Machine-learning estimates, not calculations

Calculations on the C_i-Lu_Zr associate in monoclinic ZrO2 [P21/c] with ML-estimated DFT-HSE06 yield a binding energy (positive if they attract) (Fermi level at mid-gap) of 1.15 eV. With ML-predicted DFT-HSE06, we obtain for the Li_C-Ba_Si associate in 4H-SiC a binding energy (positive if they attract) (Ba_Si(-1) + Li_C(-1) → Ba_Si–Li_C(-2)) of 2.63 eV. Calculations on In on Hf's site next to a vacancy of O in HfO2 [Pca21] with surrogate DFT-HSE06 yield a binding energy (positive if they attract) (Fermi level at the conduction band's bottom) of 0.93 eV. Calculations on the S_O-Ba_Al associate in θ-Al2O3 with surrogate DFT-HSE06 yield a binding energy (positive if they attract) (between neutral defects) of 1.11 eV.